Output of a DFT surrogate for known or invented materials:

According to ML-DFT (r2SCAN), Ni8Ge (P63/mcm) has a resistivity at 300 K of 9.5 μΩ cm.
At the ML-DFT (r2SCAN) level, Ti₂InAgW₂ (P6₃, No. 173) shows a resistivity at 300 K of 42.1 μΩ cm.
At the ML-DFT (r2SCAN) level, Hf₇ZrN₈ (Fm3̄m, No. 225) shows a resistivity at 300 K of 17.5 μΩ cm.
At the ML-DFT (r2SCAN) level, CuS (Cmcm, No. 63) shows a resistivity at 300 K of 33.1 μΩ cm.
At the ML-DFT (PBEsol) level, Sc5Cd4C3 (R-3m) shows a resistivity at 300 K of 20.9 μΩ cm.
At the ML-DFT (r2SCAN) level, CoPdGa2 (P4/mmm) shows a resistivity at 300 K of 10.9 μΩ cm.
At the ML-DFT (r2SCAN) level, Ti₃OsSi₄ (Im3̄m, No. 229) shows a resistivity at 300 K of 58 μΩ cm.
At the ML-DFT (r2SCAN) level, Tb₇TiAl₇Zn₇Rh₁₁ (P6̄2m, No. 189) shows a resistivity at 300 K of 67 μΩ cm.